ML estimates (not calculations):

ML-DD-RSH-CAM run on CaSnTeSe (P4/nmm), hydrogen atom occupying a selenium lattice site (remark: further charges may be stable) finished: trap level E_t − E_v (1+/0) = 0.09 eV
ML-r2SCAN run on ordered Mg₀.₄Zn₀.₆Te₀.₂S₀.₈ (P1) finished: rigidity modulus = 25.5 GPa
ML-r²SCAN+rVV10 with HSE06 band edges run on P-3m1 Ge₂Sb₂Te₅(0001) with an I4₁/amd YSi₂(101) overlayer (remark: this method failed a lab check) finished: barrier height Φ_Bn = -0.01 eV
ML-r2SCAN run on Pd₃Sr/amorphous Al₂O₃ interface, interfacial oxygen 4.5 nm⁻² (remark: a learned potential made the glass; this method failed a lab check) finished: EWF = 4.69 eV
ML-r2SCAN run on RbLa₂NbO₆ (C2/m) finished: formation enthalpy = -3.26 eV/atom
ML-r2SCAN run on LaCo₂Ni₃ (P6/mmm), neutral lanthanum-site vacancy, La-rich finished: formation enthalpy = 3.75 eV
ML-r2SCAN run on ZnSe(001)–ScPt interface finished: interfacial energy σ = -0.10 J/m²
ML-r²SCAN+rVV10 run on amorphous Nb76Si24 oxide (remark: a learned potential made the glass) finished: energy of formation from the elements = -2.85 eV/atom
ML-r²SCAN with HSE06's shift run on a-In₄₁As₁₂Se₄₇ (remark: a learned potential made the glass; this method failed a lab check) finished: predicted Tauc gap energy E_T = 0.89 eV
ML-HSE06+SOC run on CdSSe (Se content 87.5%)–In₀.₉₃₇₅Ga₀.₀₆₂₅P₀.₃₁₂₅Sb₀.₆₈₇₅ heterointerface, (001) orientation, at the in-plane lattice constant of GaSb (remark: this method failed a lab check) finished: VBM of CdS₀.₁₂₅Se₀.₈₇₅ relative to In₀.₉₃₇₅Ga₀.₀₆₂₅P₀.₃₁₂₅Sb₀.₆₈₇₅ = -1.38 eV
ML-HSE06 run on LiAlGe (P6₃mc) finished: predicted band-gap energy = 0.16 eV
ML-r²SCAN+rVV10 run on C2/m Zn₂V₂O₇(110) grown on P6₃mc CdSe(0001)A (remark: this method failed a lab check) finished: interface separation energy = 0.49 J/m²
an ML model of a learned potential run on a-Al₀.₅₈Si₀.₄₂O₁.₄₄₃N₀.₁₇₈ finished: density = 2.68 g cm⁻³
ML-r2SCAN run on a-SiO₂/NbO_x/a-HfO₂ (remark: a learned potential made the glass; this method failed a lab check; the HfO2 is largely crystalline) finished: threshold voltage shift = -0.238 V
ML-r2SCAN run on amorphous Mg59Si41 oxynitride with 17% N (remark: a learned potential made the glass) finished: form. energy = -2.58 eV/atom
ML-r2SCAN run on Y₈CoAu₂ (20-1) (C2/m) finished: E_vac − E_F = 3.04 eV
ML-r²SCAN with hybrid band edges run on amorphous In₂Si₂O₇ deposited on InAs (remark: a learned potential made the glass; this method failed a lab check) finished: electron barrier height = 1.84 eV
an ML model of a dielectric-dependent hybrid+SOC run on PbHfO3/KTaO3 on PbHf0.75Ti0.25O3(001) (remark: this method failed a lab check) finished: VBM of PbHfO₃ relative to KTaO₃ = 0.77 eV
ML-r²SCAN+rVV10 run on amorphous 58HfO₂–33ZrO₂–9SiO₂ (mol%) (remark: a learned potential made the glass) finished: energy of formation from the elements = -3.64 eV/atom
an ML model of the study of adsorption in HSE06 (starting from r²SCAN's structures) run on Ir₂Al₈Si (001) (C2/m) finished: H adsorption energy (HSE06) = -0.49 eV
ML-HSE06 run on BaSrZrSnO₆ (P1) finished: predicted band-gap energy = 5.74 eV
ML-r²SCAN+rVV10 run on amorphous 81ZnO–11.9Al₂O₃–7.1Bi₂O₃ (mol%) (remark: a learned potential made the glass) finished: elastic modulus = 84 GPa
ML-r2SCAN run on W4N5 (I4/m) finished: average linear thermal expansion coefficient at 300 K = 4.3 ppm/K
ML-r²SCAN+rVV10 run on Fm-3m Co₂MnSi(111) grown on Fm-3m TaN(100) (remark: this method failed a lab check) finished: interface separation energy = 3.84 J/m²